Surrogate-model predictions

Crystal & Symmetry & System & Functional & Migration barrier [eV] \\
\hline
bixbyite indium oxide & Ia-3, cubic & vacancy-assisted diffusion of substitutional Ba on In sites, q = -4 & ML-r²SCAN & 2.45 \\